* TiIrAl (space group P63/mmc): ML-r²SCAN ρλ along the worst axis 16 ×10⁻¹⁶ Ω m²
* InNb2Zn6 (space group P6/mmm, No. 191): ML-r²SCAN ρλ along the worst axis 31 ×10⁻¹⁶ Ω m²
* LaCoCuAs2 (space group I-4m2, No. 119): ML-r²SCAN ρλ along the worst axis 30 ×10⁻¹⁶ Ω m²
* Li3CaGa2 (space group Cm, No. 8): ML-r²SCAN ρλ along the worst axis 29 ×10⁻¹⁶ Ω m²
* CSc2Pd4Ga (space group R-3m, No. 166): ML-r²SCAN ρλ along the worst axis 15 ×10⁻¹⁶ Ω m²
* LaHfZr6Al9Co5 (space group Cm, No. 8): ML-r²SCAN ρλ along the worst axis 48 ×10⁻¹⁶ Ω m²
* Ba8Al9Cu2Si14Pt14 (space group P4/nmm, No. 129): ML-r²SCAN ρλ along the worst axis 116 ×10⁻¹⁶ Ω m²
* Zn7In3N2 (space group Cmmm, No. 65): ML-r²SCAN ρλ along the worst axis 35 ×10⁻¹⁶ Ω m²